Surrogate-model predictions

Compound  Space group  Case  Theory  Migration barrier [eV]
Si2N2O  Cmc21  Ga migration by the interstitial mechanism, orthorhombic, charge 0  surrogate HSE06  0.65
α-quartz SiO₂  No. 154  interstitial copper (Cuᵢ) diffusion, neutral charge state  ML-HSE06  0.13
Si  Fd-3m  Cr migration by the interstitial mechanism, diamond-cubic, charge +1  ML-estimated r2SCAN  0.8
tetragonal ZrO₂  No. 137  diffusion of the Mg_Zr-V_Zr complex, 6- charge state  ML-estimated r2SCAN  2.56
GaP  F-43m  Cd migration by the interstitial mechanism, zinc-blende, charge 0  estimated HSE06  0.81
3C-SiC  No. 216  diffusion of the Bi_C-V_C complex, 2- charge state  ML-estimated r2SCAN  5.2
rock-salt MgO  No. 225  interstitial carbon (Cᵢ) diffusion, 2+ charge state  estimated r2SCAN  1.76
bixbyite Y₂O₃  No. 206  interstitial hafnium (Hfᵢ) diffusion, 2+ charge state  ML-estimated r2SCAN  2.03
ZrSiO4  I41/amd  Sr migration by the interstitial mechanism, zircon-type, charge +2  estimated r2SCAN  0.39
θ-Al₂O₃  No. 12  interstitial copper (Cuᵢ) diffusion, 2+ charge state  ML-predicted r2SCAN  0.32
β-Si₃N₄  No. 176  interstitial chromium (Crᵢ) diffusion, neutral charge state  surrogate HSE06  0.31
rutile TiO₂  No. 136  interstitial phosphorus (Pᵢ) diffusion, 1- charge state  ML-estimated r2SCAN  1.25
wurtzite BeO  No. 186  diffusion of the Ge_Be-V_Be complex, 2- charge state  ML-estimated HSE06  2.26
GeO2  P42/mnm  C migration by the interstitial mechanism, rutile, charge +4  surrogate r2SCAN  1.29
bixbyite In₂O₃  No. 206  interstitial molybdenum (Moᵢ) diffusion, 2+ charge state  ML-estimated HSE06  1.64
zinc-blende GaAs  No. 216  interstitial bismuth (Biᵢ) diffusion, 3+ charge state  surrogate HSE06  1.55
wurtzite AlN  No. 186  interstitial platinum (Ptᵢ) diffusion, 2+ charge state  ML-predicted HSE06  1.71
bixbyite Sc₂O₃  No. 206  interstitial tellurium (Teᵢ) diffusion, 2- charge state  ML-predicted r2SCAN  1.82
hexagonal BN  No. 194  interstitial ruthenium (Ruᵢ) diffusion, neutral charge state  ML-estimated r2SCAN  0.36